Compound	Functional	Remark	Hole barrier from the first layer into the second [eV]
junction between BaHf₀.₅Ti₀.₅O₃ and BaZrO₃ on a (001) PbHfO₃ substrate	an ML model of a dielectric-dependent hybrid + spin-orbit coupling	this method failed a lab check	0.33
K0.5Ag0.5NbO3/CaZrO3 on LaAl0.75In0.25O3(001)	an ML model of a dielectric-dependent hybrid + spin-orbit coupling	this method failed a lab check	0.93
junction between Sr₀.₅Pb₀.₅Sn₀.₇₅Ti₀.₂₅O₃ and SrTi₀.₂₅Ge₀.₇₅O₃ on a (001) SrZr₀.₇₅Sn₀.₂₅O₃ substrate	an ML model of a dielectric-dependent hybrid + spin-orbit coupling	this method failed a lab check	0.22
β-Al0.25In0.5Ga1.25O3/β-AlGaO3 on β-Al0.75Ga1.25O3(001)	an ML model of a dielectric-dependent hybrid + spin-orbit coupling	this method failed a lab check	0.40
junction between NaTaO₃ and KNbO₃ on a (001) LaGaO₃ substrate	an ML model of a dielectric-dependent hybrid + spin-orbit coupling	this method failed a lab check	-0.33
junction between β-Al₀.₅Ga₁.₅O₃ and β-Al₀.₂₅In₀.₂₅Ga₁.₅O₃ on a (010) β-Al₀.₇₅Ga₁.₂₅O₃ substrate	an ML model of a dielectric-dependent hybrid + spin-orbit coupling	this method failed a lab check	0.02
junction between β-In₀.₅Ga₁.₅O₃ and β-Al₁.₂₅In₀.₅Ga₀.₂₅O₃ on a (010) β-Al₀.₂₅In₀.₂₅Ga₁.₅O₃ substrate	an ML model of a dielectric-dependent hybrid + spin-orbit coupling	this method failed a lab check	0.18
junction between KNb₀.₅Sb₀.₅O₃ and SrTiO₃ on a (001) PrScO₃ substrate	an ML model of a dielectric-dependent hybrid + spin-orbit coupling	this method failed a lab check	-0.58
β-Al0.75Ga1.25O3/β-Al1.25In0.5Ga0.25O3 on β-ScInO3(001)	an ML model of a dielectric-dependent hybrid + spin-orbit coupling	this method failed a lab check	0.18
junction between β-Al₀.₂₅In₀.₂₅Ga₁.₅O₃ and β-Al₁.₅In₀.₂₅Ga₀.₂₅O₃ on a (001) β-AlIn₀.₅Ga₀.₅O₃ substrate	an ML model of a dielectric-dependent hybrid + spin-orbit coupling	this method failed a lab check	0.31
junction between NaTaO₃ and CaSn₀.₂₅Ti₀.₇₅O₃ on a (001) PbZr₀.₅Sn₀.₅O₃ substrate	an ML model of a dielectric-dependent hybrid + spin-orbit coupling	this method failed a lab check	0.13
junction between SrSn₀.₅Ti₀.₅O₃ and La₀.₅Y₀.₅Al₀.₅Sc₀.₅O₃ on a (001) PrScO₃ substrate	an ML model of a dielectric-dependent hybrid + spin-orbit coupling	this method failed a lab check	-0.18
β-Al0.5In0.25Ga1.25O3/β-Al1.5In0.5O3 on β-Al0.5Ga1.5O3(010)	an ML model of a dielectric-dependent hybrid + spin-orbit coupling	this method failed a lab check	0.35
junction between β-Al₁.₅In₀.₂₅Ga₀.₂₅O₃ and β-Al₀.₇₅In₀.₅Ga₀.₇₅O₃ on a (001) β-Al₀.₅Ga₁.₅O₃ substrate	an ML model of a dielectric-dependent hybrid + spin-orbit coupling	this method failed a lab check	-0.45
junction between SrGeO₃ and KNbO₃ on a (001) SrTiO₃ substrate	an ML model of a dielectric-dependent hybrid + spin-orbit coupling	this method failed a lab check	0.21
junction between SrSn₀.₂₅Ti₀.₇₅O₃ and SrHfO₃ on a (001) Y₀.₅Bi₀.₅Al₀.₂₅Sc₀.₇₅O₃ substrate	an ML model of a dielectric-dependent hybrid + spin-orbit coupling	this method failed a lab check	0.49
NaSbO3/LaAlO3 on NaSbO3(001)	an ML model of a dielectric-dependent hybrid + spin-orbit coupling	this method failed a lab check	-0.90
junction between PbHfO₃ and KTa₀.₂₅Sb₀.₇₅O₃ on a (001) KTa₀.₇₅Nb₀.₂₅O₃ substrate	an ML model of a dielectric-dependent hybrid + spin-orbit coupling	this method failed a lab check	1.29
junction between LaAl₀.₅Lu₀.₅O₃ and Ba₀.₅Sr₀.₅Zr₀.₇₅Hf₀.₂₅O₃ on a (001) PrScO₃ substrate	an ML model of a dielectric-dependent hybrid + spin-orbit coupling	this method failed a lab check	0.73
junction between Sr₀.₅Ca₀.₅SnO₃ and LaAlO₃ on a (001) BaSnO₃ substrate	an ML model of a dielectric-dependent hybrid + spin-orbit coupling	this method failed a lab check	-0.75
junction between NaNbO₃ and BaHf₀.₂₅Ti₀.₇₅O₃ on a (001) PbHfO₃ substrate	an ML model of a dielectric-dependent hybrid + spin-orbit coupling	this method failed a lab check	0.23
SrTiO3/Ba0.5Sr0.5TiO3 on NaSbO3(001)	an ML model of a dielectric-dependent hybrid + spin-orbit coupling	this method failed a lab check	-0.07
junction between β-Al₀.₇₅In₀.₅Ga₀.₇₅O₃ and β-Al₁.₅In₀.₅O₃ on a (2̄01) β-Al₁.₂₅Ga₀.₇₅O₃ substrate	an ML model of a dielectric-dependent hybrid + spin-orbit coupling	this method failed a lab check	0.35
junction between K₀.₅Ag₀.₅NbO₃ and Ba₀.₅Sr₀.₅Zr₀.₂₅Hf₀.₇₅O₃ on a (001) BiAl₀.₂₅Sc₀.₇₅O₃ substrate	an ML model of a dielectric-dependent hybrid + spin-orbit coupling	this method failed a lab check	0.80
β-Al1.5In0.5O3/β-Al1.5Ga0.5O3 on β-Ga2O3(001)	an ML model of a dielectric-dependent hybrid + spin-orbit coupling	this method failed a lab check	0.03
Y0.5Bi0.5LuO3/Ba0.5Sr0.5GeO3 on PrScO3(001)	an ML model of a dielectric-dependent hybrid + spin-orbit coupling	this method failed a lab check	0.91
junction between β-Al₁.₂₅In₀.₅Ga₀.₂₅O₃ and β-Ga₂O₃ on a (010) β-Al₁.₅Ga₀.₅O₃ substrate	an ML model of a dielectric-dependent hybrid + spin-orbit coupling	this method failed a lab check	-0.05
junction between NaSbO₃ and CaTiO₃ on a (001) NdGaO₃ substrate	an ML model of a dielectric-dependent hybrid + spin-orbit coupling	this method failed a lab check	-0.99
PbSnO3/LaSc0.75In0.25O3 on SrGeO3(001)	an ML model of a dielectric-dependent hybrid + spin-orbit coupling	this method failed a lab check	0.50
junction between Ba₀.₅Ca₀.₅Zr₀.₇₅Hf₀.₂₅O₃ and KNbO₃ on a (001) BaSnO₃ substrate	an ML model of a dielectric-dependent hybrid + spin-orbit coupling	this method failed a lab check	-0.67
SrSnO3/SrZr0.5Sn0.5O3 on SrTiO3(001)	an ML model of a dielectric-dependent hybrid + spin-orbit coupling	this method failed a lab check	-0.02
junction between SrSnO₃ and BaTi₀.₂₅Ge₀.₇₅O₃ on a (001) GdScO₃ substrate	an ML model of a dielectric-dependent hybrid + spin-orbit coupling	this method failed a lab check	-0.85